| Formula | Space group | Method | Hole eff. mass (ab plane) [m₀] |
|---|---|---|---|
| Y3PdGa5O14 | P321 | ML-DFT-r2SCAN | 10.4 |
| RbAgCl4 (rubidium silver chloride) | I4/mcm | ML-DFT-r2SCAN | 8.1 |
| Y2H4Te | R-3m | ML-DFT-r2SCAN | 0.127 |
| ordered K0.5Na0.5H | P4/nmm | ML-DFT-r2SCAN | 1.89 |
| MgLa2SnAs4 (magnesium lanthanum tin arsenide) | I-42m | ML-r²SCAN+rVV10 | 0.47 |
| TeS | R3m | ML-r²SCAN+rVV10 | 0.61 |
| CaAg2GeTe4 | I-42m | ML-r²SCAN+rVV10 | 0.79 |
| Na3Ag5I8 (sodium silver iodide) | R-3m | ML-r²SCAN+rVV10 | 0.68 |